Surrogate-model predictions

| Compound | Functional | Remark | Ideal work of separation [J m-2] |
|---|---|---|---|
| tetragonal AgYTe2 (001) grown on tetragonal K2PtCl4 (201) | surrogate r2SCAN+rVV10 | - | 0.22 |
| P63/mmc Zr3Al3C5(0001) on I-42d AgAlS2(101) | surrogate r2SCAN+rVV10 | this method failed a lab check: work of separation | 1.74 |
| tetragonal LaSF (001) grown on cubic GaAs (100) | surrogate r2SCAN+rVV10 | - | 0.94 |
| orthorhombic CaZrO3 (100) grown on orthorhombic V2MoO8 (010) | surrogate r2SCAN+rVV10 | - | 1.94 |